Surrogate-model predictions

cubic Y2O3 (space group Ia-3), interstitial Cl diffusion, bixbyite, q=+1 | ML-HSE | migration barrier 1.66 eV